Machine-learning estimates, not calculations

[ML-estimated HSE06 hybrid DFT] GaP, nearest-neighbor Mn_i–Zr_Ga pair: binding energy of the complex (positive means attraction) for neutral pair from neutral constituents = 0.76 eV
[ML-estimated HSE06 hybrid DFT] anatase (TiO2), nearest-neighbor F_i–W_Ti pair: binding energy of the complex (positive means attraction) for (W_Ti-F_i)⁺¹ formed from W_Ti⁺² + F_i⁻¹ = 0.2 eV
[ML-HSE06 hybrid DFT] Si, nearest-neighbor F_i–Pd_Si pair (remark: shallow levels aren't counted): charge-state transition level (0/-1) under the CBM = 0.27 eV
[estimated HSE06 hybrid DFT] MgO, nearest-neighbor Ni_i–Be_Mg pair: binding energy of the complex (positive means attraction) for (Be_Mg-Ni_i)⁰ formed from Be_Mg⁰ + Ni_i⁰ = 1.19 eV
[surrogate HSE06 hybrid DFT] beta-Si3N4 (space group P63/m, hexagonal), nearest-neighbor Na_Si–C_Si pair: binding energy of the complex (positive means attraction) for (C_Si-Na_Si)⁰ formed from C_Si⁰ + Na_Si⁰ = 1.95 eV
[ML-predicted HSE06 hybrid DFT] o-HfO2 (space group Pca21, orthorhombic), nearest-neighbor Ta_Hf–Be_Hf pair (remark: shallow levels aren't counted): charge-state transition level (-1/-2) referenced to the VBM = 5.1 eV
[ML-r2SCAN meta-GGA] YF3 (space group Pnma), Ta migration by the interstitial mechanism, orthorhombic, charge +2: migration barrier = 1.71 eV
[ML-predicted HSE06 hybrid DFT] ZrHfO4 (space group Pc, monoclinic), nearest-neighbor Ti_Hf–Cd_Hf pair, atomically ordered alloy (remark: shallow levels aren't counted): charge-state transition level (-2/-3) referenced to the VBM = 4.12 eV
[ML-predicted HSE06 hybrid DFT] 4H-SiC, nearest-neighbor K_i–N_C pair (remark: shallow levels aren't counted): charge-state transition level (+2/0) referenced to the VBM = 2.68 eV
[ML-estimated HSE06 hybrid DFT] hexagonal La2O3 (space group P-3m1), C on La's site next to Zn on La's site: binding energy of the complex (positive means attraction) for (C_La-Zn_La)⁻⁵ formed from C_La⁻⁴ + Zn_La⁻¹ = 0.19 eV
[ML-predicted HSE06 hybrid DFT] alpha-Al2O3 (space group R-3c), vacancy of O next to interstitial Co (remark: shallow levels aren't counted): charge-state transition level (-1/-2) referenced to the VBM = 7.76 eV
[ML-predicted HSE06 hybrid DFT] Ge, nearest-neighbor Ni_i–Ga_Ge pair: binding energy of the complex (positive means attraction) for (Ga_Ge-Ni_i)⁰ formed from Ga_Ge⁻¹ + Ni_i⁰ + h⁺ = 0.39 eV